| formula | functional | remark | work of separation [J/m²] |
|---|---|---|---|
| Au(001) on LaOBr(001) (matlockite structure) | ML-r²SCAN+rVV10 | this method failed a lab check | 0.4 |